# Surrogate-model predictions for known or invented materials

ML-r²SCAN run on LaY2In4Ga2P9 (Cmc21) finished: estimated Eg = 0.80 eV
ML-r²SCAN run on Y10BeCuS7 (P2/m) finished: compression modulus = 82 GPa
an ML model of a dielectric-dependent hybrid + SOC run on junction between LaLuO3 and BiLu0.5Ga0.5O3, pseudomorphic on Ba0.5Pb0.5HfO3(001) (remark: this method failed a lab check) finished: barrier height for electrons going from LaLuO3 to BiGa0.5Lu0.5O3 = -2.75 eV
ML-r2SCAN+rVV10 run on I4/mcm Ta5Si3(101) on Ia-3 In2O3(100) (remark: this method failed a lab check) finished: work of interfacial separation = 3.37 J m-2